These calculated values have been blurred a little, so none is exact.

Checked the approximate r2SCAN segregation energy (from the interior of GaAs) for F as an interstitial at the interface of In0.5Ga0.5P on GaAs(001) (1.56×10¹⁴ per cm²) and got about -0.27 eV.
The approximate r2SCAN value of the segregation energy (from the interior of Si) for Te in place of Ge or Si at the interface of Si0.75Ge0.25 on Si(110) (0.6×10¹⁴ per cm²) (remark: the alloy is an ordered stand-in) is about -0.07 eV.
We consider In migration by the vacancy mechanism in CdTe (F-43m, zinc-blende, on Cd's site, paired with a vacancy of Cd, charge -1), for which the approximate r2SCAN top of the highest hop in which the guest moves is about 1.00 eV.
The approximate HSE06 prediction for the metastable transition level above valence band (-1/-2) of a calcium atom occupying a zirconium lattice site in monoclinic zirconium dioxide (P2₁/c) is about 1.18 eV.
